monoclinic Ca36Ga2Ge14Bi9 [C2] by ML-r²SCAN+rVV10 -> plasma energy 1.0 eV
AlFeF6 [R-3], (0001) surface, from the bulk band edges by ML-r²SCAN+U -> IP 11.3 eV
monoclinic intermetallic Pt2Al9 [P2_1/c] by ML-r²SCAN -> bulk modulus B_0 116 GPa
triclinic scandium indium oxide Sc4In2O9 [P-1] by ML-r²SCAN+rVV10 -> bulk modulus B_0 182 GPa
InAlP2 (001) contacted by CaGe2 by ML-r²SCAN -> interface energy E_int -0.4 J/m^2
tetragonal tantalum aluminum carbide TaAlC2 [I-42d] by ML-r²SCANh -> E_f -0.2 eV/atom
rhombohedral Na9CoSi6O18 [R-3] by ML-r²SCAN+rVV10 -> predicted bandgap energy 2.5 eV
tetragonal manganese aluminum silicide Mn4Al3Si [I4/mmm] by ML-r²SCAN -> predicted bandgap energy 0.0 eV
NbSe2 contact to 1L-Bi2Te3 by ML-r²SCAN+rVV10 -> work per unit area to rigidly separate the interface 0.3 J/m^2
Sr2GaTaO6 [I4/m], Cr on Ta's site by ML-r²SCAN with HSE06 band edges (remark: further charges may be stable) -> ε(0/+) − E_v 1.4 eV
La2Hf2O7 (110) [Fd-3m] with a WN (10-10) [P-6m2] overlayer, fit 2 by ML-r²SCAN+rVV10 with HSE06 band edges (remark: this method failed a lab check) -> n-type Schottky barrier height 2.4 eV
Y2Be3Si3 [P-3] by ML-r²SCAN -> predicted bandgap energy 0.0 eV
Bi12Sb3AsO28 [P63/m], (11-20) surface, from the bulk band edges by ML-r²SCAN -> IP 5.4 eV
CaSnO3/Y0.5Bi0.5Al0.25Sc0.75O3 heterojunction, coherently strained to (001)-oriented KTaO3 by an ML model of a dielectric-dependent hybrid+SOC (remark: this method failed a lab check) -> conduction band offset (Y0.5Bi0.5Al0.25Sc0.75O3 relative to CaSnO3) 1.1 eV
RbI (100) [Fm-3m] with a Nb3B2 (100) [P4/mbm] overlayer by ML-r²SCAN+rVV10 with HSE06 band edges (remark: this method failed a lab check) -> n-type Schottky barrier height 0.9 eV
Nb3Ni5Sb5 [C2], (001) surface by ML-r²SCAN -> surface energy per unit area 1.4 J/m^2